These calculated values have been blurred a little, so none is exact

compound	space group	case	method	remark	result
HfO2	Pca21	Sr on Hf's site next to Ti on Hf's site	approximate HSE06	the host may rearrange around Sr_Hf–Ti_Hf(+2); the host may rearrange around Sr_Hf–Ti_Hf(+1)	double donor level (2+/+) above Ev 0.25 eV
3C-SiC	F-43m	B on C's site next to B on C's site	approximate HSE06	-	double acceptor level (-/2-) above Ev 1.25 eV
InGaZnO4	P2/m	Al on Ga's site next to a vacancy of O, an ordered alloy	approximate HSE06	-	transition level (2+/0) above Ev 2.34 eV
θ-Al₂O₃	#12	(N_O–V_O) defect complex	approximate HSE06	-	transition level (+/-) above Ev 3.79 eV
wurtzite GaN	P63mc	Ca on Ga's site next to Li on Ga's site	approximate HSE06	the host may rearrange around Ca_Ga–Li_Ga(0)	transition level (0/2-) above Ev 0.9 eV
h-BN	-	(C_N–Si_B) defect complex	approximate HSE06	-	donor level (+/0) above Ev 1.67 eV
monoclinic ZrO₂	-	(Ge_Zr–N_O) defect complex	approximate HSE06	-	transition level (4+/3+) above Ev 1.71 eV
ordered Hf₀.₅Zr₀.₅O₂	#7	(La_Hf–Ti_Hf) defect complex, compositionally ordered alloy	approximate HSE06	-	acceptor level (0/-) above Ev 0.3 eV
β-Si₃N₄	#176	(B_Si–Hf_Si) defect complex	approximate HSE06	-	acceptor level (0/-) above Ev 0.75 eV
low quartz (SiO₂)	-	(Zr_Si–Oᵢ) defect complex	approximate HSE06	-	donor level (+/0) above Ev 1.85 eV
β-Ga2O3	C2/m	Be on Ga's site next to Hf on Ga's site	approximate HSE06	-	donor level (+/0) above Ev 0.51 eV
AlN	-	(Ga_Al–Sc_Al) defect complex	approximate HSE06	at or just beyond a band edge in HSE06	acceptor level (0/-) above Ev 5.45 eV